Calculated results with some random noise added

[approximate HSE06] rock-salt MgO, N_O substitution paired with the Mg vacancy (remark: N_O–v_Mg(+3) can rearrange into a lower defect; N_O–v_Mg can rearrange into a lower defect): ε(+3/+1) referenced to the valence band edge = 0.63 eV
[approximate HSE06] 4H-SiC, Ge in place of one Si atom next to an extra, interstitial O atom: +1/0 charge-state transition energy above the VBM = 0.19 eV
[approximate HSE06] zircon-type HfSiO4, P on Si's site: +1/-1 charge-state transition energy above the VBM = 5.23 eV
[approximate HSE06] monoclinic HfO2, substitutional S on the O site adjacent to Cu at an interstitial site (remark: a level of S_O–Cu_i may be missing): +1/-1 ionization level above the VBM = 4.4 eV
[approximate HSE06] bulk 2H-MoS2, single C atom replacing S paired with substitutional W on the Mo site at nearest-neighbour distance: 0/-1 charge-state transition energy above the VBM = 0.46 eV
[approximate HSE06] alpha-Al2O3 (R-3c), Ge_Al substitutional defect and La on the Al sublattice on neighbouring sites: transition level above valence band (+3/+2) = -0.02 eV
[approximate HSE06] zinc-blende GaP, Cd on Ga's site next to interstitial H: ε(0/-2) − E_V = 1.93 eV
[approximate HSE06] zinc-blende GaSb (F-43m), zinc on the gallium site beside a gallium atom occupying an antimony site: (-1/-2) level measured from the valence band maximum = 0.91 eV